Machine-learning estimates, not calculations

A single Bi atom replacing Si immediately neighbouring P on the C sublattice in 4H-SiC was studied in ML-estimated HSE06, where its fixed-charge binding energy for Bi_Si(+1) + P_C(+1) → Bi_Si–P_C(+2) equals -0.66 eV.